Surrogate-model predictions

Calculations on La migration by the vacancy mechanism in MgO (Fm-3m) (rock-salt, on Mg's site, paired with a vacancy of Mg, charge -1) with surrogate HSE yield a migration barrier of 2.85 eV.
With ML-estimated r²SCAN, we obtain for the indium–vacancy pair moving on the silicon sublattice in fluorite-type nickel disilicide a migration barrier of 1.92 eV.
Calculations on the tantalum–vacancy pair moving on the silicon sublattice in 4H-silicon carbide (-1 charge state) with ML-predicted r²SCAN yield a migration barrier of 4.31 eV.
Calculations on Ti_i diffusion in zinc-blende ZnS (neutral) with ML-predicted r²SCAN yield a migration barrier of 1.08 eV.
Calculations on W migration by the interstitial mechanism in MoS2 (P63/mmc) (bulk 2H, charge +1) with estimated r²SCAN yield a migration barrier of 1.27 eV.
Calculations on Ni migration by the interstitial mechanism in SiGe (F-43m) (ordered zinc-blende, charge 0) with estimated r²SCAN yield a migration barrier of 0.48 eV.
With surrogate r²SCAN, we obtain for Pd_i diffusion in aluminum nitride (AlN) (+2 charge state) a migration barrier of 1.51 eV.
With surrogate r²SCAN, we obtain for Al_i diffusion in monoclinic zirconia (-1 charge state) a migration barrier of 2.14 eV.
Calculations on P migration by the interstitial mechanism in Cu2O (Pn-3m) (cuprite, charge +5) with surrogate r²SCAN yield a migration barrier of 1.53 eV.
With ML-r²SCAN, we obtain for Se_i diffusion in tetragonal strontium titanate (-2 charge state) a migration barrier of 1.51 eV.
Calculations on In migration by the interstitial mechanism in WSe2 (P63/mmc) (bulk 2H, charge +3) with ML-predicted r²SCAN yield a migration barrier of 1.4 eV.
Calculations on Ni_i diffusion in rutile titanium dioxide (+3 charge state) with ML-r²SCAN yield a migration barrier of 1.24 eV.
Calculations on Sb_i diffusion in cadmium telluride (CdTe) (+3 charge state) with ML-estimated r²SCAN yield a migration barrier of 1.05 eV.
Calculations on the iodine–vacancy pair moving on the oxygen sublattice in bixbyite scandium oxide (+3 charge state) with ML-estimated HSE yield a migration barrier of 2.36 eV.
Calculations on vanadium migration by the interstitial mechanism in BeO (P63mc) (wurtzite, charge +3) with ML-predicted HSE yield a migration barrier of 2.03 eV.
Calculations on Ge migration by the interstitial mechanism in SnO (P4/nmm) (tetragonal, charge 0) with surrogate r²SCAN yield a migration barrier of 0.84 eV.